Estimated by a model fitted to DFT

formula	functional	remark	work of separation W_sep [J/m²]
W₂B(001) grown on SnO(001)	ML-r2SCAN+rVV10	this method failed a lab check: work of separation	1.7
ScGe(001) grown on CaZnF₄(101)	ML-r2SCAN+rVV10	this method failed a lab check: work of separation	1.6
AlTi₄N₃(0001) grown on Ti₈C₅(01-15)	ML-r2SCAN+rVV10	-	3.9
ScPt₃(110) grown on PtSn(10-11)	ML-r2SCAN+rVV10	-	3.4
Mo₃B₂(100) grown on Pt₂Ge₃(100)	ML-r2SCAN+rVV10	-	3.9
Cmcm ZrGe2(010) on I4/mmm HfH2(101)	ML-r2SCAN+rVV10	-	2.6
WSi₂(110) grown on AlP(100)	ML-r2SCAN+rVV10	this method failed a lab check: work of separation	2
Au(110) grown on Sr₂TiO₄(110)	ML-r2SCAN+rVV10	this method failed a lab check: work of separation	0.8
Pm-3m HoHg(111) on P63/mmc NiSb(0001)	ML-r2SCAN+rVV10	-	3.1
Sn(100) on Ta-ended TaN(10−11) (tungsten carbide structure)	ML-r2SCAN+rVV10	this method has passed no lab check, and failed one on pairs that react	3
Ru(10-10) grown on CaCd₂P₂(10-11)	ML-r2SCAN+rVV10	this method failed a lab check: work of separation	2.4
FeRh(100) grown on Bi₂Ir₂O₇(100)	ML-r2SCAN+rVV10	-	4.2
Rh₂P(111) grown on YB₆(111)	ML-r2SCAN+rVV10	-	2.2
F-43m VFeSb(110) on I4/mcm BaTe2(112)	ML-r2SCAN+rVV10	-	1.9
FeB(001) grown on Sr(0001)	ML-r2SCAN+rVV10	-	1.9
TiB(101) grown on MgF₂(100)	ML-r2SCAN+rVV10	this method failed a lab check: work of separation	1